Machine-learning estimates, not calculations

Calculations on the Be-Be pair (Beᵢ–Beᵢ) in polar orthorhombic hafnium(IV) oxide (Pca2₁, No. 29) with surrogate hybrid DFT (HSE06) yield a binding energy (positive if they attract) (Be_i(+2) + Be_i(+2) → Be_i–Be_i(+4)) of -0.5 eV.

Calculations on the Mn-Ag pair (Mnᵢ–Ag_Si) in diamond cubic elemental silicon with surrogate hybrid DFT (HSE06) yield a binding energy (positive if they attract) (Ag_Si(0) + Mn_i(+1) → Ag_Si–Mn_i(+1)) of 1.4 eV.